A fitted model's guesses for possibly hypothetical materials (not first-principles results)

compound, symmetry, functional, result
Tl2BaNp3O12, C2/m, ML-r²SCAN+U, vibrational free energy at 200 K 29.6 meV/atom
NdYO2Te, I4mm, ML-r2SCAN, IR intensity summed over all modes 4679 km/mol